Estimated by a model fitted to DFT

Cmcm Hf3AlN(021) on P2/c InNbO4(010) was studied in ML-predicted r2SCAN+rVV10 (remark: this method failed a lab check: work of separation), where its work of separation W_sep equals 2.9 J m⁻².

P21/c Pd7Se2(001) on Fm-3m YN(100) was studied in ML-predicted r2SCAN+rVV10 (remark: this method failed a lab check: work of separation), where its work of separation W_sep equals 1.8 J m⁻².

Within ML-predicted r2SCAN+rVV10, a Rh(111) coating on C-terminated W2C(110) (remark: this method has passed no lab check, and failed one on pairs that react) is found to have a work of separation W_sep of 4 J m⁻².

Within ML-predicted r2SCAN+rVV10, cubic NiAl(110) grown on orthorhombic CaBr2(010) (remark: this method failed a lab check: work of separation) is found to have a work of separation W_sep of 0.3 J m⁻².

a NiAl(110) coating on CaO(001) was studied in ML-predicted r2SCAN+rVV10 (remark: this method failed a lab check: a work of adhesion's change between two substrates), where its work of separation W_sep equals 1 J m⁻².

Within ML-predicted r2SCAN+rVV10, hexagonal Ru(0001) grown on α-V3S(100) is found to have a work of separation W_sep of 4.3 J m⁻².

cubic Nb3Sn(100) grown on hexagonal BaAg5(11-21) was studied in ML-predicted r2SCAN+rVV10, where its work of separation W_sep equals 2.5 J m⁻².

cubic PbSe(100) grown on hexagonal CdSe(10-10) was studied in ML-predicted r2SCAN+rVV10, where its work of separation W_sep equals 0.4 J m⁻².

tetragonal TiAl3(112) grown on rhombohedral KPrO2(10-14) was studied in ML-predicted r2SCAN+rVV10 (remark: this method failed a lab check: work of separation), where its work of separation W_sep equals 0.9 J m⁻².

hexagonal CdS(10-10) grown on tetragonal Bi2O2Se(112) was studied in ML-predicted r2SCAN+rVV10, where its work of separation W_sep equals 0.6 J m⁻².

Within ML-predicted r2SCAN+rVV10, cubic TiC(100) grown on D03 Fe3Al(100) is found to have a work of separation W_sep of 3.6 J m⁻².

Within ML-predicted r2SCAN+rVV10, tetragonal LaOF(001) grown on trigonal SrZn2As2(10-11) is found to have a work of separation W_sep of 0.9 J m⁻².

Within ML-predicted r2SCAN+rVV10, TiSi2(010) (Fddd) grown on hcp Er(0001) is found to have a work of separation W_sep of 3.1 J m⁻².

Within ML-predicted r2SCAN+rVV10, orthorhombic VB(010) grown on orthorhombic Nb3B4(001) is found to have a work of separation W_sep of 4.8 J m⁻².

Within ML-predicted r2SCAN+rVV10, C15 MgCu2(111) grown on cubic CsPbBr3(100) (remark: this method failed a lab check: work of separation) is found to have a work of separation W_sep of 1 J m⁻².

tetragonal NbTe4(100) grown on tetragonal Ca4Sb2O(001) was studied in ML-predicted r2SCAN+rVV10 (remark: this method failed a lab check: work of separation), where its work of separation W_sep equals 0.5 J m⁻².

tetragonal VNi3(001) grown on Heusler Co2MnSn(110) was studied in ML-predicted r2SCAN+rVV10, where its work of separation W_sep equals 4.6 J m⁻².

Within ML-predicted r2SCAN+rVV10, cubic YP(100) grown on trigonal Te(10-10) (remark: this method failed a lab check: work of separation) is found to have a work of separation W_sep of 0.6 J m⁻².

P42/mnm CoGa3(001) on Fm-3m TiN(100) was studied in ML-predicted r2SCAN+rVV10, where its work of separation W_sep equals 1.9 J m⁻².

cubic CsCl(110) grown on tetragonal Bi2O2Se(103) was studied in ML-predicted r2SCAN+rVV10, where its work of separation W_sep equals 0.4 J m⁻².

Fm-3m Pd(111) on P42/mnm TaO2(100) was studied in ML-predicted r2SCAN+rVV10, where its work of separation W_sep equals 2.1 J m⁻².

Within ML-predicted r2SCAN+rVV10, orthorhombic Co2Si(100) grown on tetragonal VNi3(001) is found to have a work of separation W_sep of 6 J m⁻².

antifluorite Rh2P(100) grown on monoclinic NdS2(010) was studied in ML-predicted r2SCAN+rVV10 (remark: this method failed a lab check: work of separation), where its work of separation W_sep equals 2.4 J m⁻².

Within ML-predicted r2SCAN+rVV10, cubic LaPd3(100) grown on cubic CuI(100) (remark: this method failed a lab check: work of separation) is found to have a work of separation W_sep of 1.5 J m⁻².